Estimates, from a fitted model

compound | ML-estimated linear thermal expansion coefficient [ppm/°C]
Cl5Nb2, 19.1
Ge2HInO6, 7.2
Cs2PbS2, 26.3
PbTi0.99V0.01O3, 5.7
Mn2Sb0.9Bi0.1, 27.2
Mn3N, 15.7
CInTa2, 7.9
MgTeO4, 6.7
Ce5In3, 13.9
Ba0.57Eu0.43TiO3, 10.1
I41md Al2AuCe2Zn, 12.9
CeGeO4 (cerium(IV) germanate) (I41/amd), 5.2
Cr2SeO6, 6.9
Y2Ga2SiGeO10, 6.5
Fe1.8Mg0.36Ni0.04Al0.8O4, 7.6
K13N2, 52.7
Sc0.3Li0.7, 30.8
Lu1.99Yb0.01O3, 7.8
Rb0.99Na0.01AlSiO4, 11.8
Hf4Mg3S12Te3Zr2, 9.3
Eu3Mg2Ta3O14, 6.3
Ti5C4, 7.6
Ba9Al10P16, 9.7
C0.83Pt0.17, 6.3
NbS1.8Se0.2, 10.9
Ru0.08Rh0.92, 8.5
B20Rb3, 9.5
O13Sm, 24.7
Pt2P0.02Ge0.98, 11.3
AlCr2Ni2, 13.5
R-3c AlAs3Cr, 10.9